Machine-learning estimates, not calculations

## θ-Al2O3, Te substituting O and migrating via a O vacancy [+2]
surrogate r2SCAN results
migration barrier: 2.95 eV

## diamond cubic Si (space group Fd-3m), substitutional nitrogen on the silicon sublattice paired with substitutional titanium on the silicon sublattice
ML-estimated HSE06 results
remark: shallow levels aren't counted
ε(0/-1) referenced to the valence band edge: 0.7 eV

## wurtzite AlN, Na at a site normally held by Al as a nearest neighbour of C occupying one N site
surrogate HSE06 results
energy gain upon C_N(-1) + Na_Al(-2) → C_N–Na_Al(-3): -1.64 eV

## rhombohedral LaAlO3 (space group R-3c), Be_La-N_O pair
ML-predicted HSE06 results
energy released by the reaction Be_La(-1) + N_O(-1) → Be_La–N_O(-2): 0.18 eV

## hexagonal BN, W at a B site beside Ta in place of one B atom
ML-HSE06 results
remark: shallow levels aren't counted
transition level above valence band (+1/0): 3.51 eV

## monoclinic ZrO2, complex of strontium at a zirconium site and a C_i interstitial
ML-predicted HSE06 results
remark: shallow levels aren't counted
distance of the -2/-3 level below the conduction band: 1.17 eV

## sinoite (Si2N2O), complex of the V_N defect and the V_N defect at nearest-neighbour separation
estimated HSE06 results
binding energy for v_N(+1) + v_N(+1) → v_N–v_N(+2): -0.33 eV

## alpha-quartz SiO2 (space group P3221), first-neighbour pair formed by the Ca_Si substitutional defect and Se occupying one O site
ML-predicted HSE06 results
binding energy (positive if they attract) (Ca_Si(+1) + Se_O(+2) → Ca_Si–Se_O(+3)): 5.82 eV

## 4H-SiC, interstitial H next to an extra, interstitial Li atom
estimated HSE06 results
defect-pair binding energy for H_i(+1) + Li_i(+1) → H_i–Li_i(+2): 0.1 eV

## bulk 2H-WSe2, interstitial Au in charge state -1
surrogate HSE06 results
diffusion barrier: 1.26 eV

## β-Si3N4, As_Si-In_Si pair
ML-predicted HSE06 results
remark: shallow levels aren't counted
-2/-4 level below the conduction band minimum: 0.1 eV

## β-Ga2O3, Ga on the O site next to a Ge_Ga substitution
ML-predicted HSE06 results
binding energy (positive if they attract) (Ga_O(-1) + Ge_Ga(+1) → Ga_O–Ge_Ga(0)): 1.19 eV